| formula | symmetry | theory | result |
|---|---|---|---|
| Mn₂FeB₄ | Pmmm | ML-r2SCAN | lowest Drude plasma frequency 2.93 eV |
| NaInZn₂F₈ | I422 | ML-r²SCAN shifted to the HSE06 gap | ideal solar conversion efficiency of a 0.5 micron thick PV cell without phonon-assisted absorption 0.0 % |
| Sr₆N₃H₂Br | P3̄m1 | ML-r2SCAN | m_e* (DOS) 2.15 mₑ |
| Pd₂AgAu₅ | Pbam | ML-r2SCAN | ε_2^inter(3 eV) 9.4 |